A fitted model's guesses for real and hypothetical materials (not calculations):

Y3Au/HfSiO4 interface
functional: ML-r2SCAN meta-GGA
remark: a learned potential made the glass; this method failed a lab check
WF_eff: 3.7 eV

AlGa3Ni12Ge4Pd4 (space group I4/mmm)
functional: ML-r2SCAN meta-GGA
shear modulus G: 62 GPa

amorphous In70Nb30 oxide
functional: ML-r2SCAN+rVV10
remark: a learned potential made the glass
density (d): 6.2 g/cm^3

KTl2Br3 (space group C2/c, monoclinic)
functional: ML-r2SCAN+rVV10
valence-band hole effective mass: 1.1 mₑ

Mn3Ni9Ca4 (space group P4/mmm, tetragonal)
functional: ML-r2SCAN meta-GGA
predicted energy gap: 0.0 eV

BeCdSi2P4 (space group I-4, tetragonal), Li_Cd
functional: ML-DD-RSH-CAM
remark: further charges may be stable
(0/−1) acceptor level above the valence band: 0.1 eV

ML WSSe (S side down)/Ir(110)
functional: ML-r2SCAN+rVV10
energy per unit area to separate the interface into unrelaxed slabs: 1.7 J m⁻²

Ba7Na4CaCr9F46 (space group P1, triclinic)
functional: ML-r2SCAN+U
predicted energy gap: 3.6 eV

ML GaTe/Ru(10-11)
functional: ML-r2SCAN+rVV10
energy per unit area to separate the interface into unrelaxed slabs: 1.5 J m⁻²

Mo(110)–NaTaO3(120) interface
functional: ML-r2SCAN+rVV10 with HSE06 band edges
n-type Schottky barrier height: 0.1 eV

NaCl(110) on top of Ag2BaS2(0001)
functional: ML-r2SCAN+rVV10
remark: this method failed a lab check
ideal work of separation (W_sep): 0.5 J m⁻²

amorphous SiO2/HfO2 with a mixed-oxide dipole layer (75% Mg, 25% Te)
functional: ML-r2SCAN meta-GGA
remark: a learned potential made the glass; this method failed a lab check; the HfO2 is largely crystalline
threshold voltage shift ΔV_th: -0.40 V